Approximate values from a learned model for possibly hypothetical materials (not calculations):

Task: estimate the ML-r²SCAN+rVV10 result for amorphous Sc45S48Te7 (remark: a learned potential made the glass).
Answer: formation energy -1.78 eV atom⁻¹

Task: estimate the ML-r²SCAN+rVV10 result for amorphous Ni₁₉Ag₈Sb₇Te₆₆ (at.%) (remark: a learned potential made the glass).
Answer: formation energy -0.01 eV atom⁻¹

Q: What does ML-r²SCAN+rVV10 give for amorphous Si52La36Ti12 oxide (remark: a learned potential made the glass)?
A: The formation energy is -3.34 eV atom⁻¹.

Q: What does ML-r²SCAN give for amorphous Ga₄₃Ti₃₄Si₂₃ (at.%) (remark: a learned potential made the glass)?
A: The formation energy is -0.29 eV atom⁻¹.

Task: estimate the ML-r²SCAN+rVV10 result for amorphous Al₀.₅₉Ca₀.₄₁O₀.₅₆N₀.₄₉ (remark: a learned potential made the glass).
Answer: formation energy -2.30 eV atom⁻¹

Task: estimate the ML-r²SCAN+rVV10 result for amorphous Zr63La33Ge4 oxide (remark: a learned potential made the glass).
Answer: formation energy -3.65 eV atom⁻¹

Q: What does ML-r²SCAN+rVV10 give for amorphous (Al₂O₃)₀.₆₁(Ta₂O₅)₀.₂₆(La₂O₃)₀.₁₃ (remark: a learned potential made the glass)?
A: The formation energy is -3.25 eV atom⁻¹.

Task: estimate the ML-r²SCAN+rVV10 result for amorphous Al43Sr35Ti15N7 oxide (remark: a learned potential made the glass).
Answer: formation energy -3.22 eV atom⁻¹

Task: estimate the ML-r²SCAN+rVV10 result for amorphous Zr₂₁As₄₉Se₃₀ (at.%) (remark: a learned potential made the glass).
Answer: formation energy -0.55 eV atom⁻¹

Task: estimate the ML-r²SCAN+rVV10 result for amorphous Hf₀.₇₇Al₀.₂₃O₀.₉₂N₀.₆₄ (remark: a learned potential made the glass).
Answer: formation energy -2.77 eV atom⁻¹

Task: estimate the ML-r²SCAN+rVV10 result for amorphous (In₂O₃)₀.₄₇₂(SiO₂)₀.₂₉₉(Ga₂O₃)₀.₁₀₂(ZnO)₀.₁₂₆ (remark: a learned potential made the glass).
Answer: formation energy -2.06 eV atom⁻¹

Q: What does ML-r²SCAN+rVV10 give for amorphous Ti55Bi19La18Si8 oxynitride with 25% N (remark: a learned potential made the glass)?
A: The formation energy is -2.67 eV atom⁻¹.

Q: What does ML-r²SCAN give for amorphous Ca58Ti23La19 (remark: a learned potential made the glass)?
A: The formation energy is 0.20 eV atom⁻¹.

Q: What does ML-r²SCAN give for amorphous Co₄₇Zr₂₆B₂₇ (at.%) (remark: a learned potential made the glass)?
A: The formation energy is -0.22 eV atom⁻¹.

Task: estimate the ML-r²SCAN+rVV10 result for amorphous Ni88P12 oxide (remark: a learned potential made the glass).
Answer: formation energy -1.69 eV atom⁻¹

Q: What does ML-r²SCAN+rVV10 give for amorphous (Ta₂O₅)₀.₄₈₄(TiO₂)₀.₄₃₈(Nb₂O₅)₀.₀₇₈ (remark: a learned potential made the glass)?
A: The formation energy is -3.08 eV atom⁻¹.

Task: estimate the ML-r²SCAN+rVV10 result for amorphous Si24In3Te56Se17 (remark: a learned potential made the glass).
Answer: formation energy -0.08 eV atom⁻¹

Q: What does ML-r²SCAN+rVV10 give for amorphous Si₀.₄₈Mg₀.₂₉B₀.₂₃O₀.₈₈N₀.₄₈ (remark: a learned potential made the glass)?
A: The formation energy is -2.19 eV atom⁻¹.

Q: What does ML-r²SCAN+rVV10 give for amorphous Al88Nb12 oxide (remark: a learned potential made the glass)?
A: The formation energy is -3.17 eV atom⁻¹.

Q: What does ML-r²SCAN+rVV10 give for amorphous As65Ga8Se27 (remark: a learned potential made the glass)?
A: The formation energy is -0.04 eV atom⁻¹.

Q: What does ML-r²SCAN+rVV10 give for amorphous W69Y16La15 oxide (remark: a learned potential made the glass)?
A: The formation energy is -2.68 eV atom⁻¹.

Task: estimate the ML-r²SCAN+rVV10 result for amorphous Hf₀.₅₆Al₀.₄₄O₀.₄N₀.₉₂ (remark: a learned potential made the glass).
Answer: formation energy -2.12 eV atom⁻¹

Q: What does ML-r²SCAN+rVV10 give for amorphous (SiO₂)₀.₅₉₂(La₂O₃)₀.₂₄₆(Al₂O₃)₀.₁₆₂ (remark: a learned potential made the glass)?
A: The formation energy is -3.36 eV atom⁻¹.

Q: What does ML-r²SCAN give for amorphous Fe₇₆Co₃P₂₁ (at.%) (remark: a learned potential made the glass)?
A: The formation energy is -0.12 eV atom⁻¹.